| Crystal | Theory | Remark | Result |
|---|---|---|---|
| SrN<sub>2</sub>O<sub>6</sub>(110)/Sr<sub>4</sub>As<sub>2</sub>O(001) | ML-r2SCAN+rVV10 with HSE06 band edges | - | valence band offset (SrN<sub>2</sub>O<sub>6</sub> relative to Sr<sub>4</sub>As<sub>2</sub>O) -4.94 eV |
| SrSnO<sub>3</sub>–KTaO<sub>3</sub> heterointerface, coherently strained to (001)-oriented NdGaO<sub>3</sub> | an ML model of a dielectric-dependent hybrid+SOC | this method failed a lab check | conduction band offset (KTaO<sub>3</sub> relative to SrSnO<sub>3</sub>) -0.60 eV |